Surrogate-model predictions

3C-SiC (F-43m), vacant Si site in the first coordination shell of an extra Li atom between lattice sites by ML-predicted HSE06 => binding energy (positive if they attract) (v_Si(-1) + Li_i(+1) + e⁻ → v_Si–Li_i(-1)) 2.44 eV
α-Al2O3, single Mg atom replacing Al next to one Ni atom in an interstitial position by surrogate HSE06 => fixed-charge binding energy (q = -1) 0.23 eV